ML estimates (not calculations):

When amorphous Co50Se38Zn12 is calculated with ML-r2SCAN+rVV10 (remark: a learned potential made the glass), the ΔEf is -0.16 eV per atom.
We ran ML-r2SCAN+rVV10 on amorphous La48Nb46Ba6 oxide (remark: a learned potential made the glass) and found that its ΔEf is -3.37 eV per atom.
When amorphous Ta0.66Ge0.34O2.33 is calculated with ML-r2SCAN+rVV10 (remark: a learned potential made the glass), the ΔEf is -2.62 eV per atom.
We ran ML-r2SCAN+rVV10 on amorphous Si50Y40Ti10 oxynitride with 40% N (remark: a learned potential made the glass) and found that its ΔEf is -2.60 eV per atom.
We ran ML-r2SCAN+rVV10 on amorphous Al42Y13S45 (remark: a learned potential made the glass) and found that its ΔEf is -1.41 eV per atom.
We ran ML-r2SCAN+rVV10 on amorphous Ga30Sn18Ti44S8 (remark: a learned potential made the glass) and found that its ΔEf is -0.34 eV per atom.
When amorphous Ni84P16 is calculated with ML-DFT (r2SCAN) (remark: a learned potential made the glass), the ΔEf is -0.16 eV per atom.
When amorphous Hf82Co14Si4 oxide is calculated with ML-r2SCAN+rVV10 (remark: a learned potential made the glass), the ΔEf is -3.50 eV per atom.
We ran ML-r2SCAN+rVV10 on amorphous Si–B–N–H (15 at.% Si, 65 at.% B, 10 at.% N and 10 at.% H, 2.744 g/cm3) (remark: a learned potential made the glass) and found that its ΔEf is 0.08 eV per atom.
When amorphous Zn0.42Al0.34Ga0.24O1.29 is calculated with ML-r2SCAN+rVV10 (remark: a learned potential made the glass), the ΔEf is -2.28 eV per atom.
When amorphous Ta67Sr33 oxide is calculated with ML-r2SCAN+rVV10 (remark: a learned potential made the glass), the ΔEf is -3.18 eV per atom.
We ran ML-r2SCAN+rVV10 on amorphous Ge24In9Te67 (remark: a learned potential made the glass) and found that its ΔEf is -0.02 eV per atom.
When amorphous Ta0.53Y0.4Ti0.07O2.065 is calculated with ML-r2SCAN+rVV10 (remark: a learned potential made the glass), the ΔEf is -3.41 eV per atom.
When amorphous Ge26S34Te40 is calculated with ML-r2SCAN+rVV10 (remark: a learned potential made the glass), the ΔEf is -0.10 eV per atom.
When amorphous Ge0.54Sn0.46O2 is calculated with ML-r2SCAN+rVV10 (remark: a learned potential made the glass), the ΔEf is -1.67 eV per atom.
We ran ML-r2SCAN+rVV10 on amorphous Ge9Sc25Se66 (remark: a learned potential made the glass) and found that its ΔEf is -0.98 eV per atom.
We ran ML-r2SCAN+rVV10 on amorphous Hf0.57Zr0.23Si0.2O2 (remark: a learned potential made the glass) and found that its ΔEf is -3.55 eV per atom.
We ran ML-DFT (r2SCAN) on amorphous Al4Co7Fe89 (remark: a learned potential made the glass) and found that its ΔEf is 0.08 eV per atom.
When amorphous Al51N45P4 oxide is calculated with ML-r2SCAN+rVV10 (remark: a learned potential made the glass), the ΔEf is -2.22 eV per atom.
When amorphous Hf0.61Al0.27Ti0.12O1.865 is calculated with ML-r2SCAN+rVV10 (remark: a learned potential made the glass), the ΔEf is -3.56 eV per atom.
We ran ML-r2SCAN+rVV10 on amorphous C19H20Si34W27 (2.032 g/cm3) (remark: a learned potential made the glass) and found that its ΔEf is 0.24 eV per atom.
When amorphous C47H10Mg43 (2.538 g/cm3) is calculated with ML-r2SCAN+rVV10 (remark: a learned potential made the glass), the ΔEf is 0.12 eV per atom.
When amorphous B10Co16Fe62Ge12 is calculated with ML-DFT (r2SCAN) (remark: a learned potential made the glass), the ΔEf is 0.04 eV per atom.
We ran ML-r2SCAN+rVV10 on amorphous As31Ge15S45Te9 (remark: a learned potential made the glass) and found that its ΔEf is -0.10 eV per atom.